At the ML-DFT-r2SCAN level, a (001)-oriented Mg16Ti7GeO32 surface (space group C2) shows an E_surf of 1.30 J m⁻².
According to ML-DFT-HSE06, ordered AgAl0.5Ga0.5O2 (space group P-3m1) has an estimated band gap of 2.47 eV.
According to ML-r2SCAN+rVV10, hexagonal Ti2AlC(0001) covered by cubic SrTl(110) (remark: this method failed a lab check) has a work of interfacial separation of 2.38 J m⁻².
According to ML-DFT-r2SCAN, Cu4Ag3Zn4 (space group Immm) has a ħω_p of 8.04 eV.
According to ML-DFT-r2SCAN, ordered La5Te2Br1.5Cl1.5O10 (space group P-1) has a B0 of 44.2 GPa.
At the ML-r2SCAN+U level, BaVGe2O7 (space group I4/m) (remark: without LO-TO splitting) shows a highest phonon wavenumber at q = 0 (without LO–TO splitting) of 904 cm⁻¹.
At the ML model of a dielectric-dependent hybrid+SOC level, the LaxY1−xScO3 (x = 0.5)–SrHfxTi1−xO3 (x = 0.25) heterointerface, strained to SrZrO3 (001) (remark: this method failed a lab check) shows a valence band discontinuity ΔEv (positive if higher in La0.5Y0.5ScO3) of -0.27 eV.
According to ML-DFT-r2SCAN, the (111) surface of CaAu10Mg2 (space group Fmmm) has an E_surf of 0.90 J m⁻².
At the ML-r2SCAN+rVV10 level, a Cu(100) contact to 1L-GeSe shows a Wad (unrelaxed) of 1.34 J m⁻².
At the ML-DFT-r2SCAN level, a (110)-oriented Mo3In surface (space group Fm-3m) shows a WF of 4.56 eV.
According to ML-r2SCANh, RbHf2CuSe6 (space group P1) has a static dielectric constant ε0 of 14.7.
According to an ML model of a learned potential, SiO2-Al2O3-Sc2O3 glass (molar ratio 77.3:13.5:9.2) has a volumetric mass density of 2.48 g/cm3.